Estimates for ideal, clean interfaces

YSi(010) on a TaAs<sub>2</sub>(20-1) substrate; ML-r2SCAN+rVV10; work of interfacial separation 2.3 J m-2
HfW<sub>2</sub>(110) on a CoSi(110) substrate; ML-r2SCAN+rVV10; work of interfacial separation 4.87 J m-2
LaMg<sub>2</sub>(100) on a TaIr<sub>3</sub>(100) substrate; ML-r2SCAN+rVV10; work of interfacial separation 3.83 J m-2
SrO<sub>2</sub>(001) on a CaMg<sub>2</sub>N<sub>2</sub>(10-11) substrate; ML-r2SCAN+rVV10; work of interfacial separation 0.87 J m-2
NiAl(110) on WO<sub>2</sub>(100); ML-r2SCAN+rVV10 (remark: this method has passed no lab check, and failed one on pairs that react); work of separation (WoS) 1.68 J m-2
RuP<sub>2</sub>(101) on a BiInO<sub>3</sub>(110) substrate; ML-r2SCAN+rVV10; work of interfacial separation 1.31 J m-2
P42/mnm GeO2(101) on Fddd InOF(100); ML-r2SCAN+rVV10; work of interfacial separation 1.64 J m-2
R-3m MoB2(01-12) on P63mc CdBr2(0001) [4H polytype]; ML-r2SCAN+rVV10 (remark: this method failed a lab check: work of separation); work of interfacial separation 0.65 J m-2
Be(0001) on rutile-type SiO<sub>2</sub>(100); ML-r2SCAN+rVV10 (remark: this method failed a lab check: a work of adhesion's change between two substrates); work of separation (WoS) 0.15 J m-2
SrGa<sub>2</sub>Te<sub>4</sub>(010) on a Nd<sub>2</sub>O<sub>2</sub>S(0001) substrate; ML-r2SCAN+rVV10; work of interfacial separation 0.51 J m-2
Nb<sub>3</sub>Se<sub>4</sub>(10-10) on a Mo<sub>3</sub>Te<sub>4</sub>(01-12) substrate; ML-r2SCAN+rVV10; work of interfacial separation 1.15 J m-2
Pd<sub>7</sub>Se<sub>4</sub>(010) on a ferroelectric orthorhombic HfO<sub>2</sub>(100) substrate; ML-r2SCAN+rVV10 (remark: this method failed a lab check: work of separation); work of interfacial separation 0.97 J m-2
La(111) on TaSi2(10−11) (C40 structure); ML-r2SCAN+rVV10 (remark: this method has passed no lab check, and failed one on pairs that react); work of separation (WoS) 2.84 J m-2
KLaS<sub>2</sub>(0001) on a SrS(100) substrate; ML-r2SCAN+rVV10; work of interfacial separation 0.23 J m-2
Fm-3m VH2(110) on Pnma TiSi(110); ML-r2SCAN+rVV10; work of interfacial separation 2.77 J m-2
LiGa(110) on a Cu<sub>2</sub>SiSe<sub>3</sub>(010) substrate; ML-r2SCAN+rVV10 (remark: this method failed a lab check: work of separation); work of interfacial separation 1.22 J m-2